Estimates for ideal, clean interfaces

Crystal & Functional & Remark & Result \\
\hline
hcp Os (0001)/orthorhombic Sr2Si (010) interface & surrogate r2SCAN+rVV10 & this method failed a lab check: work of separation & work of separation (WoS) 2.83 J/m^2 \\
Ni(111) on ZnWO4(010) (wolframite structure) & surrogate r2SCAN+rVV10 & this method failed a lab check: a work of adhesion's change between two substrates & interfacial cleavage energy 1.16 J/m^2 \\
monoclinic MgV2O6 (10-1)/cubic KTaO3 (110) interface & surrogate r2SCAN+rVV10 & - & work of separation (WoS) 0.7 J/m^2 \\
B2 ErMg (110)/hexagonal Tc (0001) interface & surrogate r2SCAN+rVV10 & - & work of separation (WoS) 3.43 J/m^2 \\
α-Ti3SiC2 (0001)/cubic ZrB12 (111) interface & surrogate r2SCAN+rVV10 & - & work of separation (WoS) 8.38 J/m^2 \\
hcp Os (0001)/α-Ti3SiC2 (0001) interface & surrogate r2SCAN+rVV10 & - & work of separation (WoS) 5.67 J/m^2 \\
cubic BaSe (100)/rhombohedral GaF3 (10-14) interface & surrogate r2SCAN+rVV10 & - & work of separation (WoS) 0.79 J/m^2 \\
hexagonal MgB2 (10-10)/hexagonal Be (10-11) interface & surrogate r2SCAN+rVV10 & - & work of separation (WoS) 3.6 J/m^2 \\
orthorhombic Sr3Sn2O7 (100)/tetragonal SrS2 (112) interface & surrogate r2SCAN+rVV10 & - & work of separation (WoS) 0.76 J/m^2 \\
cubic Ca3SnO (110)/tetragonal PtS (101) interface & surrogate r2SCAN+rVV10 & - & work of separation (WoS) 1.75 J/m^2 \\
cementite-type Cr3C (010)/orthorhombic NiSi (001) interface & surrogate r2SCAN+rVV10 & - & work of separation (WoS) 5 J/m^2 \\
cubic CoSi2 (110)/cubic HfC (100) interface & surrogate r2SCAN+rVV10 & - & work of separation (WoS) 2.38 J/m^2 \\
cubic HfRu (110)/β-W (100) interface & surrogate r2SCAN+rVV10 & - & work of separation (WoS) 4.96 J/m^2 \\
fcc Au (100)/C15 YPt2 (111) interface & surrogate r2SCAN+rVV10 & - & work of separation (WoS) 3.34 J/m^2 \\
P63/mmc Ho(0001) on Pnma Sr2Ge(001) & surrogate r2SCAN+rVV10 & this method failed a lab check: work of separation & work of separation (WoS) 1.38 J/m^2 \\
Fm-3m PtSn2(110) on Fm-3m TaC(100) & surrogate r2SCAN+rVV10 & - & work of separation (WoS) 1.33 J/m^2 \\
tetragonal Hf3Ge2 (111)/L10 MnPt (110) interface & surrogate r2SCAN+rVV10 & - & work of separation (WoS) 3.56 J/m^2 \\
CrB-type TaB (111)/tetragonal Y2BiO2 (101) interface & surrogate r2SCAN+rVV10 & - & work of separation (WoS) 1.98 J/m^2 \\
tetragonal Ta2B (101)/hexagonal MoSe2 (0001) interface & surrogate r2SCAN+rVV10 & this method failed a lab check: work of separation & work of separation (WoS) 1.41 J/m^2 \\
Li (110) on top of LiGaO2 (010) & surrogate r2SCAN+rVV10 & this method failed a lab check: a work of adhesion's change between two substrates & interfacial cleavage energy 2.02 J/m^2 \\
cubic BaMoO3 (110)/hexagonal MgB2 (10-10) interface & surrogate r2SCAN+rVV10 & - & work of separation (WoS) 2.21 J/m^2 \\
Cu3Au (111) on top of ZnTiO3 (10−14) & surrogate r2SCAN+rVV10 & this method failed a lab check: a work of adhesion's change between two substrates & interfacial cleavage energy 0.94 J/m^2 \\
cubic ZrO2 (110)/rhombohedral MgPdF6 (01-12) interface & surrogate r2SCAN+rVV10 & - & work of separation (WoS) 1.02 J/m^2 \\
Cmcm CaAg(010) on Cc Cu2SiS3(010) & surrogate r2SCAN+rVV10 & this method failed a lab check: work of separation & work of separation (WoS) 1.57 J/m^2 \\
monoclinic TaSb2 (10-1)/AlB2-type ThNi2 (0001) interface & surrogate r2SCAN+rVV10 & - & work of separation (WoS) 2.55 J/m^2 \\
P63/m Nb3Se4(10-10) on P-3m1 Sm2O2S(0001) & surrogate r2SCAN+rVV10 & this method failed a lab check: work of separation & work of separation (WoS) 1.18 J/m^2 \\
Ta (110) on top of Ti-terminated CaTiO3 (010) & surrogate r2SCAN+rVV10 & this method failed a lab check: a work of adhesion's change between two substrates & interfacial cleavage energy 2.65 J/m^2 \\
bcc Nb (110)/hexagonal WSe2 (0001) interface & surrogate r2SCAN+rVV10 & this method failed a lab check: work of separation & work of separation (WoS) 1.3 J/m^2 \\
rock-salt LiH (100)/cubic BaSe (100) interface & surrogate r2SCAN+rVV10 & - & work of separation (WoS) 0.34 J/m^2 \\
I4/mmm Cs2HgO2(110) on Immm LiC(101) & surrogate r2SCAN+rVV10 & - & work of separation (WoS) 0.74 J/m^2 \\
tetragonal FePt (101)/orthorhombic Fe3Al2Si4 (021) interface & surrogate r2SCAN+rVV10 & - & work of separation (WoS) 3.79 J/m^2 \\
Heusler Co2FeGa (100)/cubic Mg3NF3 (100) interface & surrogate r2SCAN+rVV10 & this method failed a lab check: work of separation & work of separation (WoS) 2.24 J/m^2 \\